Estimates for ideal, clean interfaces

hexagonal Ti$_2$InN(0001)/tetragonal Pd$_4$Se(001) interface by ML-r²SCAN+rVV10 -> work of interfacial separation 5.14 J/m2
I4/m Ti4O5(101) on Fm-3m Au(111) by ML-r²SCAN+rVV10 -> work of interfacial separation 2.96 J/m2